These calculated values have been blurred a little, so none is exact

## monoclinic HfO2, complex formed by silicon incorporated on the hafnium sublattice and fluorine incorporated on the oxygen sublattice (SiHf–FO)
approximate hybrid DFT (HSE06) results
binding energy (positive if they attract) (F_O(+1) + Si_Hf(-1) → F_O–Si_Hf(0)): 0.25 eV

## hafnium zirconium oxide HfZrO4 in Pc, complex formed by yttrium incorporated on the zirconium sublattice and tantalum incorporated on the hafnium sublattice (YZr–TaHf), an ordered alloy
approximate hybrid DFT (HSE06) results
binding energy (positive if they attract) (Ta_Hf(+1) + Y_Zr(-1) → Ta_Hf–Y_Zr(0)): 0.45 eV